# Neural-network predictions for materials that may not exist (not calculations)

formula & theory & remark & hole barrier from the first layer into the second [eV] \\
\hline
In0.3125Al0.3125Ga0.375Sb/In0.375Ga0.625As0.5Sb0.5 interface, coherently strained to (001)-oriented InP & ML-HSE06 + SOC & this method failed a lab check & 0.32 \\
In0.6875Al0.3125As0.75P0.25/In0.375Al0.625As on InP(001) & ML-HSE06 + SOC & this method failed a lab check & 0.05 \\